Neural-network predictions for possibly hypothetical materials (not simulated directly)

Compound, Space group, Case, Method, Remark, Result
Ba5Ti2Re2O13, Cmcm, (001) surface, ML-r2SCAN meta-GGA, -, surface energy per unit area 0.95 J m⁻²
"non-crystalline Al–In–Sn–Zn–O (16.2 at.% Al, 11.9 at.% In, 6.7 at.% Sn, 4.8 at.% Zn and 60.4 at.% O)", -, -, ML-r2SCAN+rVV10, a learned potential made the glass, formation energy per atom -2.32 eV/atom
LaCr2Al20, Fd-3m, -, ML-r2SCAN meta-GGA, -, shear elastic modulus 59 GPa
Ti2Tl10Ge3Pb5O20, #14, -, ML-r2SCAN+rVV10, -, average electron effective mass 0.54 m₀
Rb3Y2ScSe3S3, #8, -, ML-r2SCAN meta-GGA, -, predicted E_gap 2.18 eV
arsenic monoxide (AsO), #63, -, ML-r2SCAN meta-GGA, -, bulk modulus B 24.7 GPa
LaOs2In5, Immm, -, ML-r2SCAN meta-GGA, -, shear elastic modulus 33.5 GPa
Pt(001) in contact with Al2SiO5(101), -, -, ML-r2SCAN+rVV10, this method failed a lab check, separation work 0.94 J m⁻²